crystal & symmetry & case & method & remark & result \\
\hline
Ti$_3$SnO$_2$ & P6$_3$/mmc, hexagonal & (11$\bar{2}$2) slab & ML-r2SCAN & - & surface energy γ 1.04 J/m^2 \\
Ca$_2$Pt$_4$Al$_3$Si & P$\bar{4}$m2, tetragonal & - & ML-r2SCAN & - & free-carrier plasma frequency 4.48 eV \\
a-Ge$_{0.43}$Hf$_{0.37}$La$_{0.2}$O$_x$ & - & - & ML-r2SCAN with HSE06's shift & a learned potential made the glass; this method failed a lab check & predicted optical band gap (Tauc) 5.23 eV \\
SrCuP$_2$O$_7$ & P$\bar{1}$, triclinic & - & ML-r2SCAN & - & m$_e$* 27.4 m0 \\
Cs$_3$Ga$_2$FeO$_6$ & Fd$\bar{3}$m, cubic & - & ML-r2SCAN+U & - & formation energy per atom -1.93 eV atom⁻¹ \\
V(SO$_4$)$_2$ & C2/m, monoclinic & - & ML-HSE06 & - & predicted E$_g$ 2.75 eV \\
Ti$_3$C$_2$Cl$_2$/WSe$_2$ monolayer contact & - & - & ML-r2SCAN+rVV10 & - & rigid work of separation 0.28 J/m^2 \\
amorphous Al84W9Hf7 oxide & - & - & ML-r2SCAN & a learned potential made the glass & static dielectric constant 9.6 \\
Cs$_4$NaPa$_3$Se$_8$ & R$\bar{3}$m, rhombohedral & - & ML-r2SCAN & - & bulk modulus B 33.3 GPa \\
Fm$\bar{3}$m KF(100) on top of I4/mmm Ba$_3$In$_2$O$_6$(001) & - & - & ML-r2SCAN+rVV10 & this method failed a lab check & work of interfacial separation 0.58 J/m^2 \\
Zn2BCu3O8 & R-3 & - & ML-r2SCAN+U & - & m$_h$* 4.6 m0 \\
AcAgTe2 & P21/c & - & ML-r2SCAN & - & r2SCAN-calculated ε$_{inf}$ 9.3 \\
amorphous Te15Si38Se47 & - & - & an ML model of a learned potential & - & mass density 3.38 g/cm^3 \\
CaY$_5$Ru$_4$ & P4/mmm, tetragonal & (1 0 1) slab & ML-RPBE & - & O adsorption energy (RPBE) -2.33 eV \\
Sr$_3$Ca$_3$Al$_4$Sb$_8$ & Pnma, orthorhombic & - & ML-r2SCAN+rVV10 & - & m$_h$* 0.38 m0 \\
AgIn$_2$ & Cmmm, orthorhombic & - & ML-r2SCAN & - & electron-phonon resistivity at 300 K 9.9 μΩ cm \\